Estimates, from a fitted model

# ML-estimated phonon thermal conductivity [W m⁻¹ K⁻¹]; ML-estimated Young's modulus [GPa]; ML-estimated polycrystalline bulk modulus [GPa]; ML-estimated thermal conductivity λ [W/(cm K)]
NiTmAs2 = 3.68 123 100 0.106
rhombohedral AgLuSe2 (R3m) = 0.87 60 57 0.0099
Ca5B2Sb6 = 1.58 58 43 0.0187
Bi5Sm3Ca = 1.52 66 60 0.094
LaGd3Nd3Ru4P12 = 3.37 154 110 0.057
FeRbAs = 3.16 41.3 28 0.0380
Sc8S = 5.2 95 65 0.066
Tl2ZnGeTe4 = 0.397 29.2 23 0.0053